A fitted model's guesses (not calculations).

the Sr0.5Ba0.5TiO3–KSb0.5Ta0.5O3 heterointerface on KTaO3(001) was studied in an ML model of a dielectric-dependent hybrid + spin-orbit coupling (remark: this method failed a lab check), where its Ec(KTa0.5Sb0.5O3) - Ec(Ba0.5Sr0.5TiO3) equals 1.0 eV.
Within an ML model of a dielectric-dependent hybrid + spin-orbit coupling, Ca0.5Pb0.5Zr0.5Hf0.5O3/KTaO3 on NaNbO3(001) (remark: this method failed a lab check) is found to have an Ec(KTaO3) - Ec(Ca0.5Pb0.5Zr0.5Hf0.5O3) of -1.9 eV.
Within an ML model of a dielectric-dependent hybrid + spin-orbit coupling, the Ca0.5Sr0.5TiO3–K0.5Na0.5Nb0.5Sb0.5O3 heterointerface on SrTiO3(001) (remark: this method failed a lab check) is found to have an Ec(K0.5Na0.5Nb0.5Sb0.5O3) - Ec(Sr0.5Ca0.5TiO3) of 0.6 eV.
Within an ML model of a dielectric-dependent hybrid + spin-orbit coupling, KTaO3/NaSbO3 on NaNbO3(001) (remark: this method failed a lab check) is found to have an Ec(NaSbO3) - Ec(KTaO3) of -0.9 eV.
β-In0.25Ga1.75O3/β-AlIn0.25Ga0.75O3 on β-Al1.25Ga0.75O3(001) was studied in an ML model of a dielectric-dependent hybrid + spin-orbit coupling (remark: this method failed a lab check), where its Ec(β-AlIn0.25Ga0.75O3) - Ec(β-In0.25Ga1.75O3) equals 0.8 eV.
Within an ML model of a dielectric-dependent hybrid + spin-orbit coupling, the BiGaO3–CaSn0.5Zr0.5O3 heterointerface on KTaO3(001) (remark: this method failed a lab check) is found to have an Ec(CaZr0.5Sn0.5O3) - Ec(BiGaO3) of 2.1 eV.
LaGaO3/K0.5Ag0.5NbO3 on AgSbO3(001) was studied in an ML model of a dielectric-dependent hybrid + spin-orbit coupling (remark: this method failed a lab check), where its Ec(K0.5Ag0.5NbO3) - Ec(LaGaO3) equals -2.7 eV.
NaTaO3/PbSnO3 on Y0.5Bi0.5Sc0.75Lu0.25O3(001) was studied in an ML model of a dielectric-dependent hybrid + spin-orbit coupling (remark: this method failed a lab check), where its Ec(PbSnO3) - Ec(NaTaO3) equals -0.3 eV.
the BiGaO3–SrHfO3 heterointerface on SrTiO3(001) was studied in an ML model of a dielectric-dependent hybrid + spin-orbit coupling (remark: this method failed a lab check), where its Ec(SrHfO3) - Ec(BiGaO3) equals 1.9 eV.
the Ag0.5K0.5NbO3–BiInO3 heterointerface on SrZr0.25Ti0.75O3(001) was studied in an ML model of a dielectric-dependent hybrid + spin-orbit coupling (remark: this method failed a lab check), where its Ec(BiInO3) - Ec(K0.5Ag0.5NbO3) equals 1.3 eV.
Within an ML model of a dielectric-dependent hybrid + spin-orbit coupling, the BaSnO3–AgTaO3 heterointerface on La0.5Y0.5Ga0.5Sc0.5O3(001) (remark: this method failed a lab check) is found to have an Ec(AgTaO3) - Ec(BaSnO3) of 0.6 eV.
β-Al1.5In0.5O3/β-Al0.75In0.25GaO3 on β-Ga2O3(001) was studied in an ML model of a dielectric-dependent hybrid + spin-orbit coupling (remark: this method failed a lab check), where its Ec(β-Al0.75In0.25GaO3) - Ec(β-Al1.5In0.5O3) equals -0.4 eV.
Within an ML model of a dielectric-dependent hybrid + spin-orbit coupling, the β-Ga1.75In0.25O3–β-Ga0.75Al1.25O3 heterointerface on β-Ga2O3(001) (remark: this method failed a lab check) is found to have an Ec(β-Al1.25Ga0.75O3) - Ec(β-In0.25Ga1.75O3) of 1.3 eV.
Within an ML model of a dielectric-dependent hybrid + spin-orbit coupling, the AgNbO3–SrHfO3 heterointerface on YInO3(001) (remark: this method failed a lab check) is found to have an Ec(SrHfO3) - Ec(AgNbO3) of 2.9 eV.
K0.5Na0.5NbO3/SrZr0.25Hf0.75O3 on BaSnO3(001) was studied in an ML model of a dielectric-dependent hybrid + spin-orbit coupling (remark: this method failed a lab check), where its Ec(SrZr0.25Hf0.75O3) - Ec(K0.5Na0.5NbO3) equals 2.8 eV.
Within an ML model of a dielectric-dependent hybrid + spin-orbit coupling, the β-Ga1.75Al0.25O3–β-In0.5Al0.5GaO3 heterointerface on β-Al0.5Ga1.5O3(001) (remark: this method failed a lab check) is found to have an Ec(β-Al0.5In0.5GaO3) - Ec(β-Al0.25Ga1.75O3) of -0.3 eV.